Machine-learning estimates, not calculations

crystal; theory; remark; W_sep [J/m²]
monoclinic TiO(201̄)/tetragonal CoGa₃(001) stack; ML-estimated r2SCAN+rVV10; -; 2.35
tetragonal AgGaSe₂(101)/cubic PbS(110) stack; ML-estimated r2SCAN+rVV10; -; 0.53
hexagonal NiSb(0001)/fcc Cu(110) stack; ML-estimated r2SCAN+rVV10; -; 3.45
rhombohedral ZnSnF₆(112̄0)/foordite SnNb₂O₆(001) stack; ML-estimated r2SCAN+rVV10; -; 0.82
hexagonal MoS₂(0001)/rhombohedral LaCuO₂(011̄2) stack; ML-estimated r2SCAN+rVV10; -; 0.45
trigonal Sc₂C(0001)/cubic PbF₂(111) stack; ML-estimated r2SCAN+rVV10; this method failed a lab check: work of separation; 3.05
hexagonal LiPd(0001)/CuAu-I-type MnPt(110) stack; ML-estimated r2SCAN+rVV10; -; 3.37
monoclinic MoO₂(010)/hexagonal Dy(0001) stack; ML-estimated r2SCAN+rVV10; -; 3.75
Fm-3m YH2(111) on F-43m ZnS(111)B; ML-estimated r2SCAN+rVV10; this method failed a lab check: work of separation; 1.48
face-centered cubic Al(111)/hexagonal AlB₂(101̄2) stack; ML-estimated r2SCAN+rVV10; -; 1.95
cubic NiAl(110)/orthorhombic SiSe₂(010) stack; ML-estimated r2SCAN+rVV10; this method failed a lab check: work of separation; 0.35
orthorhombic PtSi(100)/cubic InP(100) stack; ML-estimated r2SCAN+rVV10; this method failed a lab check: work of separation; 1.96